Estimates from a network trained on simulations for materials that may not exist

Formula & Functional & d_min (film–substrate) [Å] \\
\hline
P6/mmm TaB2(0001) on P-3m1 Li2CeP2(0001) & ML-r2SCAN+rVV10 & 2.45 \\
Sr2Ru3O10(110) on top of Ti2GaC(0001) & ML-r2SCAN+rVV10 & 1.94 \\
TaRu(110) on top of TeO2(110) & ML-r2SCAN+rVV10 & 1.88 \\
Im-3m Mo(111) on P63mc BeO(10-10) & ML-r2SCAN+rVV10 & 2.16 \\
ZrN(100) on top of Si2N2O(110), coincidence cell 3 & ML-r2SCAN+rVV10 & 1.90 \\
Ag2O(110) on top of CdTe(110) & ML-r2SCAN+rVV10 & 2.14 \\
P63/mmc Hf(10-10) on Pm-3n Mo3Ge(100), fit 3 & ML-r2SCAN+rVV10 & 2.61 \\
Al(111) on top of Cd2GeAs4(101), coincidence cell 3 & ML-r2SCAN+rVV10 & 2.52 \\
La2TiO5(010) on top of Li2CN2(101) & ML-r2SCAN+rVV10 & 1.85 \\
MgCu2(100) on top of SrPd2(100) & ML-r2SCAN+rVV10 & 2.49 \\
YTaO4(001) on top of InSe(0001) [P-6m2] & ML-r2SCAN+rVV10 & 3.07 \\
I-42d AgAlSe2(101) on Fd-3m Ge(111), fit 3 & ML-r2SCAN+rVV10 & 2.44 \\
Cmc21 Si2N2O(110) on Cmc21 Si2N2O(100), fit 2 & ML-r2SCAN+rVV10 & 1.63 \\
LaAsTe(001) on top of Te(10-10) & ML-r2SCAN+rVV10 & 2.97 \\
KAuO2(010) on top of PbSe(100) & ML-r2SCAN+rVV10 & 3.29 \\
LiI(100) on top of Bi2O2Se(103), coincidence cell 2 & ML-r2SCAN+rVV10 & 1.93 \\